# Machine-learning estimates for known or invented materials (not calculations)

| crystal | space group | theory | elastic modulus c44 [GPa] |
|---|---|---|---|
| Ca7RbSb2O2 | I4/mmm | ML-r2SCAN+rVV10 | 24.0 |